Machine-learning estimates, not calculations

formula	functional	work of separation [J/m²]
TiSi<sub>2</sub>(001) (Cmcm) on tetragonal Ta<sub>2</sub>Ni(110)	ML-r2SCAN+rVV10	4.33
rhombohedral As(0001) on TiSi<sub>2</sub>(010) (Cmcm)	ML-r2SCAN+rVV10	1.66